Neural-network predictions for materials that may not exist

ML-DFT-r2SCAN run on (001) LaAg₅F₈ surface in I4̄m2, from the bulk band edges finished: ionization potential = 6.17 eV
ML-DFT-HSE06 run on PbBr2 in Fm-3m, (331) surface, from the bulk band edges finished: ionization potential = 7.06 eV
ML-DFT-HSE06 run on (110) In₂B₆Te₃PdO₂₂ surface in P4₂/mnm, from the bulk band edges finished: ionization potential = 8.40 eV
ML-DFT-HSE06 run on (101̄4) AlCrF₆ surface in R3̄, from the bulk band edges finished: ionization potential = 10.99 eV